According to ML-r2SCAN+rVV10, hexagonal CaAgAs(10-10) covered by orthorhombic As2O5(110) (remark: this method failed a lab check) has a work of separation per unit area of 2.04 J m-2.

According to ML-r2SCAN with HSE06 band edges, an indium-on-germanium substitution (In_{Ge}) in Ge1 Pt1 Ti1 in F-43m, No. 216 (remark: further charges may be stable) has an acceptor ionization energy (0/-) of 0.01 eV.